A fitted model's guesses for known or invented materials.

When FePm2O4 [Imma] is calculated with ML-r²SCAN+U shifted to the HSE06 gap, the limiting efficiency of a 0.5-micrometre-thick solar cell based on the direct absorption spectrum is 3 %.